Estimates, from a fitted model

Importantly, the ML-estimated direct band gap of Ag4 Se4 Ti1 is 0.33 eV.
EuLu2S4 has an ML-estimated direct band-gap energy of 1.5 eV at room temperature.
Reminder to self: ML-estimated direct gap of Ag1 Sc1 Se2 = 1.1 eV.
Regarding La1.96C0.04Se3, its ML-estimated direct gap is 1.42 eV.